Estimated by a model fitted to DFT

Crystal  Functional  Remark  Result
V2C (110)/NiAl (110) interface  ML-estimated r2SCAN+rVV10  -  work of interfacial separation 4.1 J/m2
CuAl2 (110)/TbZn (110) interface  ML-estimated r2SCAN+rVV10  -  work of interfacial separation 2.3 J/m2
Cd (0001) coating on HfSi2 (101)  ML-estimated r2SCAN+rVV10  this method has passed no lab check, and failed one on pairs that react  work of separation (WoS) 1.5 J/m2
Cr2AlC (10-10)/Ti2GaC (0001) interface  ML-estimated r2SCAN+rVV10  -  work of interfacial separation 3.3 J/m2
Ba (110) coating on Sn-terminated Zr2SnC (0001)  ML-estimated r2SCAN+rVV10  this method has passed no lab check, and failed one on pairs that react  work of separation (WoS) 2.1 J/m2
CoSn2 (100)/AlSb (110) interface  ML-estimated r2SCAN+rVV10  this method failed a lab check: work of separation  work of interfacial separation 0.9 J/m2
Fd-3m Bi2Ru2O7(111) on P4/mmm FeNi(100)  ML-estimated r2SCAN+rVV10  -  work of interfacial separation 3.1 J/m2
CuPd (110) coating on NiSi (011)  ML-estimated r2SCAN+rVV10  this method has passed no lab check, and failed one on pairs that react  work of separation (WoS) 3.6 J/m2
I4/mmm NbPd3(112) on Fddd TiSi2(010)  ML-estimated r2SCAN+rVV10  -  work of interfacial separation 3.6 J/m2
BaGeF6 (01-12)/YN (100) interface  ML-estimated r2SCAN+rVV10  -  work of interfacial separation 0.7 J/m2
Ta3Al2C (100)/Mo3Si (100) interface  ML-estimated r2SCAN+rVV10  -  work of interfacial separation 5.1 J/m2
Zr3AlN (001)/Al4C3 (0001) interface  ML-estimated r2SCAN+rVV10  this method failed a lab check: work of separation  work of interfacial separation 2.1 J/m2
P4/mmm CoPt(001) on Pm-3m ThTe(110)  ML-estimated r2SCAN+rVV10  -  work of interfacial separation 3.6 J/m2
Ti5Si4 (001)/Sm2O2S (0001) interface  ML-estimated r2SCAN+rVV10  this method failed a lab check: work of separation  work of interfacial separation 1.9 J/m2
NbAu2 (11-20)/Cr (111) interface  ML-estimated r2SCAN+rVV10  -  work of interfacial separation 3.6 J/m2
Te2O5 (10-1)/Ge4As2Te7 (0001) interface  ML-estimated r2SCAN+rVV10  -  work of interfacial separation 0.3 J/m2